Estimates, from a fitted model

For each compound: ML-estimated bulk modulus [gigapascals]; ML-estimated Young's modulus [GPa]; ML-estimated highest Γ-point phonon frequency [cm⁻¹]
Sr0.95La0.05PtPb: 69 64 162
Nb₂PN: 243 350 559
LuRuSe: 120 120 260
Ta5Mg3: 119 150 317
K₄Ba₂As₂P₁₁: 21.6 34 510
SmH₃: 78 110 1472
HgSe₂: 46.7 43 246
Sr₂MgSb₂: 34.7 53 232
LuTe3: 46.1 59 174
Co₂Ag₂F₇: 73 63 497
NiB₃: 232 320 1022
ErCl₄: 17.0 21 331
BaFe(SiO₃)₂: 84 100 1078
DyV2: 83 58 272
Si₄Ir₅: 248 270 445
Zr₀.₀₅Hf₂.₉₅N₄: 231 330 722
Co₁₂Si₁₀Ge: 200 280 448
Co₀.₈Rh₀.₂: 191 220 262
Al₀.₀₇Cr₀.₈₄₆Fe₁.₉₇₄O₄: 176 180 706
Eu₃Co₃B: 52 63 462
Ba₂Br: 19.7 25 108
Cd₅Pb₃: 40.8 28 105
CaCrS4 [I41/amd]: 49.0 52 498
Ca2La4Al6S17: 55 70 483